Formula; Space group; Case; Method; Work function Φ [eV]
YHf2Ti3Ru2; Immm; (010) surface; ML-r2SCAN; 3.7
rhombohedral HfV3Ir2Rh; No. 148; (11-20) surface; ML-r²SCAN+rVV10; 4.2
tetragonal ScHf2Ga2; No. 127; (111) surface; ML-r2SCAN; 4.1
monoclinic HfGa12AgPt5Au3; No. 12; (112) surface; ML-r²SCAN+rVV10; 4.6